Estimates, from a fitted model

Columns: ML-estimated bandgap [eV]; ML-estimated thermal conductivity κ [W/(m K)]; ML-estimated bulk modulus [GPa]; ML-estimated enthalpy of formation [eV per atom]; ML-estimated low-frequency dielectric constant
chromium cadmium mercury selenide Cr2Cd0.02Hg0.98Se4 = 0.71 1.7 78 -0.61 16
Sr3PAs = 1.35 1.4 41.9 -1.24 21
TiO3 = 3.00 4.9 85 -2.49 18
CaCr2O9Te = 1.91 2.2 44.6 -1.91 9
BrLiO3 = 5.66 1.4 30.4 -0.74 6.6
HfPS6 (No. 6) = 2.49 2.5 20.8 -0.87 7.9
sodium cobalt bismuth oxide NaCo2BiO5 = 0.93 3.1 113 -1.40 19
barium erbium sulfide BaEr2S6 (No. 64) = 2.26 1.5 59 -1.90 13